Estimated by a model fitted to DFT

| formula | symmetry | case | method | remark | result |
|---|---|---|---|---|---|
| 4H-SiC | - | vacancy on the C sublattice next to a Li interstitial defect | ML-predicted HSE06 | shallow levels aren't counted | (+1/0) level relative to the valence band maximum 1.84 eV |
| monoclinic HfO₂ | P2₁/c | substitutional As impurity at the Hf site next to an O self-interstitial | ML-HSE06 | shallow levels aren't counted | (+1/-1) level relative to the valence band maximum 2.11 eV |
| alpha-quartz SiO2 | P3221 | Cd on Si's site next to N on O's site | ML-HSE06 | shallow levels aren't counted | (-1/-2) level relative to the valence band maximum 4.65 eV |
| InGaZnO₄ | P2/m | substitutional Ba impurity at the Zn site next to a vacancy on the In sublattice, ordered alloy structure | estimated HSE06 | shallow levels aren't counted | (+1/0) level relative to the valence band maximum 1.01 eV |
| theta-Al₂O₃ | C2/m | substitutional Ge impurity at the Al site next to a substitutional N impurity at the O site | ML-estimated HSE06 | shallow levels aren't counted | (0/-2) level relative to the valence band maximum 6.1 eV |
| GaAs | - | substitutional N impurity at the As site next to a substitutional Na impurity at the Ga site | ML-predicted HSE06 | shallow levels aren't counted | (0/-1) level relative to the valence band maximum 0.1 eV |
| monoclinic Ga₂O₃ | - | substitutional Li impurity at the Ga site next to a substitutional Sr impurity at the Ga site | ML-estimated HSE06 | shallow levels aren't counted | (-1/-2) level relative to the valence band maximum 2.37 eV |
| cassiterite (SnO₂) | - | substitutional Al impurity at the Sn site next to a Li interstitial defect | ML-predicted HSE06 | shallow levels aren't counted | (+1/0) level relative to the valence band maximum 0.35 eV |
| Si | - | Cu interstitial defect next to a vanadium interstitial defect | ML-predicted HSE06 | shallow levels aren't counted | (+1/0) level relative to the valence band maximum 0.69 eV |
| diamond (C) | - | C self-interstitial next to a Ni interstitial defect | ML-predicted HSE06 | shallow levels aren't counted | (-1/-2) level relative to the valence band maximum 5.19 eV |
| zircon-type HfSiO₄ | - | substitutional Al impurity at the Hf site next to a substitutional Zn impurity at the Si site | ML-HSE06 | shallow levels aren't counted | (+1/0) level relative to the valence band maximum 0.43 eV |
| Si2N2O | Cmc21 | W on Si's site next to interstitial F | surrogate HSE06 | shallow levels aren't counted | (+1/0) level relative to the valence band maximum 2.94 eV |
| bixbyite In₂O₃ | - | substitutional Se impurity at the O site next to a Fe interstitial defect | ML-estimated HSE06 | shallow levels aren't counted | (+1/0) level relative to the valence band maximum 2.54 eV |
| hexagonal La₂O₃ | - | substitutional C impurity at the La site next to a substitutional Sb impurity at the La site | ML-estimated HSE06 | shallow levels aren't counted | (-1/-3) level relative to the valence band maximum 4.03 eV |
| monoclinic ZrO2 | P21/c | In on Zr's site next to Ti on Zr's site | estimated HSE06 | shallow levels aren't counted | (-1/-2) level relative to the valence band maximum 3.98 eV |
| wurtzite ZnO | P63mc | interstitial Zn next to interstitial Zn | estimated HSE06 | shallow levels aren't counted | (+4/+2) level relative to the valence band maximum 1.99 eV |
| wurtzite GaN | P63mc | Hf on Ga's site next to interstitial N | ML-predicted HSE06 | shallow levels aren't counted | (+1/0) level relative to the valence band maximum 1.7 eV |
| HfZrO4 | Pc | Mg on Hf's site next to interstitial O, an ordered alloy | ML-HSE06 | shallow levels aren't counted | (-2/-4) level relative to the valence band maximum 2.63 eV |
| GaP | - | substitutional Mg impurity at the Ga site next to a substitutional W impurity at the Ga site | surrogate HSE06 | shallow levels aren't counted | (0/-1) level relative to the valence band maximum 1.77 eV |
| h-BN | - | substitutional In impurity at the B site next to a C interstitial defect | ML-estimated HSE06 | shallow levels aren't counted | (+1/0) level relative to the valence band maximum 1.9 eV |
| wurtzite AlN | P63mc | O on N's site next to Zr on Al's site | surrogate HSE06 | shallow levels aren't counted | (0/-1) level relative to the valence band maximum 4.83 eV |
| rutile TiO₂ | P4₂/mnm | substitutional Cu impurity at the Ti site next to a substitutional N impurity at the O site | surrogate HSE06 | shallow levels aren't counted | (-3/-4) level relative to the valence band maximum 2.02 eV |
| β-Si₃N₄ | - | substitutional Mg impurity at the Si site next to a substitutional Sn impurity at the Si site | surrogate HSE06 | shallow levels aren't counted | (-1/-2) level relative to the valence band maximum 1.56 eV |
| C-type Sc₂O₃ | - | substitutional In impurity at the Sc site next to a Sc self-interstitial | ML-predicted HSE06 | shallow levels aren't counted | (0/-1) level relative to the valence band maximum 5.29 eV |
| zinc blende SiGe | F4̄3m | substitutional F impurity at the Si site next to a H interstitial defect, ordered alloy structure | ML-predicted HSE06 | shallow levels aren't counted | (+2/0) level relative to the valence band maximum 0.44 eV |
| cubic Y₂O₃ | Ia3̄ | substitutional Ga impurity at the Y site next to a substitutional Se impurity at the O site | ML-HSE06 | shallow levels aren't counted | (+2/0) level relative to the valence band maximum 1.53 eV |